Q: What does ML-r2SCAN with HSE06's shift give for amorphous silicon aluminum sodium yttrium oxide (Al/(Si+Al+Na+Y) = 0.32, Na/(Si+Al+Na+Y) = 0.16, Y/(Si+Al+Na+Y) = 0.11) (remark: a learned potential made the glass; this method failed a lab check)?
A: The predicted Tauc band gap is 6.29 eV.

Task: estimate the ML-r2SCAN with HSE06's shift result for amorphous lanthanum hafnium oxide (Hf/(La+Hf) = 0.32) (remark: a learned potential made the glass; this method failed a lab check).
Answer: predicted Tauc band gap 5.23 eV

Task: estimate the ML-r2SCAN with HSE06's shift result for amorphous Al63Sr15La12Nb10 oxide (remark: a learned potential made the glass; this method failed a lab check).
Answer: predicted Tauc band gap 4.91 eV

Task: estimate the ML-r2SCAN with HSE06's shift result for amorphous Al55La33Hf12 oxide (remark: a learned potential made the glass; this method failed a lab check).
Answer: predicted Tauc band gap 5.86 eV

Q: What does ML-r2SCAN with HSE06's shift give for amorphous Ge21Se59Te20 (remark: a learned potential made the glass; this method failed a lab check)?
A: The predicted Tauc band gap is 1.31 eV.

Q: What does ML-r2SCAN with HSE06's shift give for amorphous Si61Ca30P9 oxide (remark: a learned potential made the glass; this method failed a lab check)?
A: The predicted Tauc band gap is 6.82 eV.

Task: estimate the ML-r2SCAN with HSE06's shift result for a-Se-Ge-As (29 at.% Ge and 28 at.% As, balance Se) (remark: a learned potential made the glass; this method failed a lab check).
Answer: predicted Tauc band gap 1.13 eV

Task: estimate the ML-r2SCAN with HSE06's shift result for amorphous silicon sodium aluminum oxide (Si0.82Na0.14Al0.04O1.77) (remark: a learned potential made the glass; this method failed a lab check).
Answer: predicted Tauc band gap 7.01 eV